Machine-learning estimates, not calculations

When the Na_i–Lu_In pair in bixbyite In2O3 is calculated with ML-predicted HSE06 hybrid DFT, the binding energy (positive if they attract) (Lu_In(0) + Na_i(+1) → Lu_In–Na_i(+1)) is 0.02 eV.
We ran estimated HSE06 hybrid DFT on the Li_i–Sb_Ge pair in diamond-cubic Ge (Fd-3m) (remark: shallow levels aren't counted) and found that its transition level below conduction band (+2/0) is 0.11 eV.
When Cr_i diffusion in AlLaO3 (R-3c) (rhombohedral, charge state +4) is calculated with ML-HSE06 hybrid DFT, the migration barrier is 2.23 eV.
We ran estimated r2SCAN meta-GGA on I_i diffusion in InP (F-43m) (zinc-blende, charge state +1) and found that its migration barrier is 1.04 eV.
We ran ML-HSE06 hybrid DFT on C on O's site next to a vacancy of O in rutile SnO2 (P42/mnm) (remark: shallow levels aren't counted) and found that its transition level above valence band (+8/+6) is 0.34 eV.
We ran surrogate HSE06 hybrid DFT on diffusion of Hf-site In via Hf vacancies in HfO2 (Pca2_1) (polar orthorhombic, charge state -5) and found that its migration barrier is 2.43 eV.
We ran ML-estimated r2SCAN meta-GGA on diffusion of Zn-site Ge via Zn vacancies in ZnSe (F-43m) (zinc-blende, charge state 0) and found that its migration barrier is 1.79 eV.
When the Sr_Sn–As_O pair in tetragonal SnO is calculated with ML-HSE06 hybrid DFT (remark: shallow levels aren't counted), the transition level above valence band (+1/0) is 0.22 eV.
We ran estimated r2SCAN meta-GGA on Sb_i diffusion in GeO2 (P4_2/mnm) (rutile, charge state +5) and found that its migration barrier is 2.1 eV.
We ran ML-predicted HSE06 hybrid DFT on Ga migration by the interstitial mechanism in WSe2 (P63/mmc) (bulk 2H, charge +1) and found that its migration barrier is 1.31 eV.
We ran ML-HSE06 hybrid DFT on As on O's site next to Zr on Ga's site in β-Ga2O3 (C2/m) and found that its binding energy (positive if they attract) (Fermi level at the host's own trapped hole's level) is -1.65 eV.
When the Nb_Si–Ga_Si pair in beta-Si3N4 is calculated with ML-HSE06 hybrid DFT, the binding energy (positive if they attract) (Fermi level at mid-gap) is 0.69 eV.
When the O_Zn–Ge_Zn pair in wurtzite ZnO (P6_3mc) is calculated with ML-estimated HSE06 hybrid DFT, the binding energy (positive if they attract) (Ge_Zn(+2) + O_Zn(-1) → Ge_Zn–O_Zn(+1)) is 1.71 eV.
When the Pt_C–Al_C pair in 4H-SiC is calculated with ML-predicted HSE06 hybrid DFT (remark: shallow levels aren't counted), the transition level above valence band (+1/0) is 1.51 eV.
When Cr migration by the interstitial mechanism in Al2O3 (C2/m) (θ-phase, charge +1) is calculated with surrogate r2SCAN meta-GGA, the migration barrier is 0.43 eV.
We ran ML-HSE06 hybrid DFT on the F_i–B_Ti pair in anatase TiO2 (I4_1/amd) (remark: shallow levels aren't counted) and found that its transition level above valence band (-1/-2) is 1.47 eV.